Task: estimate the ML-r²SCAN result for the Y3Au2/GaN(0001) interface.
Answer: specific interface energy γi 0.11 J/m^2

Task: estimate the ML-r²SCAN result for the Ga/BAs(001) interface.
Answer: specific interface energy γi 0.57 J/m^2

Q: What does ML-r²SCAN give for the HfGa3/CdZnTe2(001) interface?
A: The specific interface energy γi is 0.77 J/m^2.

Q: What does ML-r²SCAN give for TaPt3 on AlSb(110)?
A: The specific interface energy γi is 0.18 J/m^2.